These calculated values have been blurred a little, so none is exact.

Next is Re migration by the vacancy mechanism in Al (Fm-3m, fcc, on Al's site, paired with a vacancy of Al) (remark: The lowest form has the vacancy as far from the guest as the definition allows, so they may repel, and be kept together only by the definition), where approximate DFT-r2SCAN puts the E_form(vacancy) at 0.60 eV.
The value we adopt for the approximate DFT-r2SCAN highest saddle-point energy for solute jumps of As migration by the vacancy mechanism in InP (F-43m, zinc-blende, on P's site, paired with a vacancy of P, charge -1) is 2.1 eV.
Estimated ε(0/4−) − Ev for F on O's site next to P on Si's site in ZrSiO4 (I41/amd) (remark: some electrons of F_O–P_Si(-4) may be the host's own) (approximate PBE0): about 5.9 eV.
Approximate HSE06+SOC segregation energy relative to the bulk for P for Ge in plane 4 (site 3, with 2 Ge and 2 Si as neighbours) at a contact of amorphous Ti0.50(Si,Ge)0.50 on Si0.5Ge0.5, sample 22: -0.50 eV.
Going by approximate DFT-HSE06, the Ec − ε(2+/0) for Al on Mg's site next to Ga on Mg's site in MgO (Fm-3m) should be 0.86 eV.
Within approximate DFT-r2SCAN, the E_mig along [0 0 1] for Br_i migration in α-quartz silicon(IV) oxide (P3221, 1+ charge state) comes to about 0.02 eV.
The approximate DFT-r2SCAN energy of the lowest-lying structure found with net charge -1 and pair distance 3.61 Å, referenced to the closest pair for Ga on Si's site next to Si on C's site in 4H-SiC (P63mc) (remark: Ga_Si–Si_C can rearrange into a lower defect) is -0.12 eV.
Question: For a defect pair of substitutional Hf on the Ge site and substitutional Si on the Ge site in α-quartz germanium(IV) oxide, what is the pair binding energy (positive = bound) for Hf_Ge^0 + Si_Ge^0 -> (Hf_Ge–Si_Ge)^0 in approximate PBE0? Answer: about 0.35 eV.
Approximate DFT-r2SCAN | Si0.5Ge0.5 on (111) Si with B substitution for either Ge or Si at the interface (incorporated dose: 1.95x10^14 at/cm2) (remark: the alloy is an ordered stand-in) | impurity segregation energy (interface minus bulk Si0.5Ge0.5) | 0.01 eV
For W_i migration in bixbyite scandium sesquioxide (Ia-3, 2+ charge state, unpaired electrons: 2), the approximate DFT-HSE06 migration barrier in all three dimensions is about 2.78 eV.
